Machine-learning estimates, not calculations

ML-predicted r²SCAN+rVV10 gives a hexagonal Sr(10-10)/tetragonal HfO2(101) stack (remark: this method failed a lab check: work of separation) a work of separation W_sep of 1 J/m².